Machine-learning estimates for known or invented materials:

MgTiMoO6 in P42nm was studied in ML-r2SCAN+U, where its phonon zero-point energy E_ZP equals 72.3 meV atom⁻¹. Within ML-r2SCAN+U, RuWF6 in R-3 is found to have a phonon zero-point energy E_ZP of 54.0 meV atom⁻¹. Within ML-r2SCAN+U, K3MnCr2F12 in Cm is found to have a phonon zero-point energy E_ZP of 49.2 meV atom⁻¹. RbHgO3 in No. 14 was studied in ML-r²SCAN, where its phonon zero-point energy E_ZP equals 49.1 meV atom⁻¹. Within ML-r²SCAN, ZnCd2Se3O12 in Cmcm is found to have a phonon zero-point energy E_ZP of 69.8 meV atom⁻¹. Eu3Cu2Zn2N4 in No. 11 was studied in ML-r²SCAN, where its phonon zero-point energy E_ZP equals 43.7 meV atom⁻¹. Mg8Pd2Pt in No. 12 was studied in ML-r²SCAN, where its phonon zero-point energy E_ZP equals 34.2 meV atom⁻¹. Within ML-r2SCAN+rVV10, Cs4CuAuAs2 in C2/m is found to have a phonon zero-point energy E_ZP of 15.7 meV atom⁻¹. Ruddlesden–Popper potassium tetrafluoronickelate(II) was studied in ML-r2SCAN+U, where its phonon zero-point energy E_ZP equals 40.7 meV atom⁻¹. Within ML-r²SCAN, SrRh2(SeO3)4 in No. 10 is found to have a phonon zero-point energy E_ZP of 69.3 meV atom⁻¹. Nb9VO25 in No. 1 was studied in ML-r²SCAN, where its phonon zero-point energy E_ZP equals 70.3 meV atom⁻¹. Within ML-r²SCAN, Li2MgSnS4 in No. 15 is found to have a phonon zero-point energy E_ZP of 40.7 meV atom⁻¹.